Surrogate-model predictions

Q: What does estimated r2SCAN+rVV10 give for YPt2(110) [Fd-3m] with a LaCuO3(10-14) [R-3c] overlayer?
A: The work of separation per unit area is 3.5 J/m^2.

Task: estimate the estimated r2SCAN+rVV10 result for Zr2Si(101) [I4/mcm] with a Hf(0001) [P63/mmc] overlayer.
Answer: work of separation per unit area 3.33 J/m^2

Q: What does estimated r2SCAN+rVV10 give for MgAu(111) [Pm-3m] with a MgB2(10-10) [P6/mmm] overlayer?
A: The work of separation per unit area is 2.33 J/m^2.

Q: What does estimated r2SCAN+rVV10 give for IrGe4(10-10) [P3121] with a W(111) [Im-3m] overlayer?
A: The work of separation per unit area is 3.82 J/m^2.

Q: What does estimated r2SCAN+rVV10 give for Cmcm CrB(111) on P6222 NbGe2(10-10)?
A: The work of separation per unit area is 3.54 J/m^2.

Q: What does estimated r2SCAN+rVV10 give for CaMg2As2(0001) [P-3m1] with a Ni3P(110) [I-4] overlayer (remark: this method failed a lab check: work of separation)?
A: The work of separation per unit area is 1.33 J/m^2.

Task: estimate the estimated r2SCAN+rVV10 result for ZrO2(111) [Fm-3m] with an IrSi(010) [Pnma] overlayer (remark: this method failed a lab check: work of separation).
Answer: work of separation per unit area 1.71 J/m^2

Q: What does estimated r2SCAN+rVV10 give for Bi(0001) on PbF2(111) (fluorite structure) (remark: this method failed a lab check: a work of adhesion's change between two substrates)?
A: The interface separation energy is 0.29 J/m^2.

Q: What does estimated r2SCAN+rVV10 give for AlInAs2(100) [P-4m2] [zincblende (110)] with a BaSnO3(100) [Pm-3m] overlayer?
A: The work of separation per unit area is 1.57 J/m^2.

Task: estimate the estimated r2SCAN+rVV10 result for Ti(10-10) [P63/mmc] with a V(110) [Im-3m] overlayer.
Answer: work of separation per unit area 4.72 J/m^2

Task: estimate the estimated r2SCAN+rVV10 result for Mg(0001) on top of ZrSiO4(101) (remark: this method failed a lab check: a work of adhesion's change between two substrates).
Answer: interface separation energy 1.28 J/m^2

Q: What does estimated r2SCAN+rVV10 give for V3B4(110) [Immm] with a PtSi(100) [Pnma] overlayer?
A: The work of separation per unit area is 3.32 J/m^2.

Q: What does estimated r2SCAN+rVV10 give for BaTi2O5(10-1) [C2] with an YGe(010) [Cmcm] overlayer (remark: this method failed a lab check: work of separation)?
A: The work of separation per unit area is 1.56 J/m^2.

Q: What does estimated r2SCAN+rVV10 give for MgBr2(0001) [P-3m1] with a NbAu2(11-20) [P6/mmm] overlayer (remark: this method failed a lab check: work of separation)?
A: The work of separation per unit area is 0.4 J/m^2.

Task: estimate the estimated r2SCAN+rVV10 result for YZn(100) [Pm-3m] with a CoSi(100) [P213] overlayer.
Answer: work of separation per unit area 3.36 J/m^2

Task: estimate the estimated r2SCAN+rVV10 result for Cr3C(010) [Pnma] with a TiSb2(101) [I4/mcm] overlayer.
Answer: work of separation per unit area 3.66 J/m^2